Estimated by a model fitted to DFT

## monoclinic HfO2, Nb_Hf substitutional defect as a nearest neighbour of F at an interstitial site
ML-estimated HSE06 results
neutral binding energy: 2.83 eV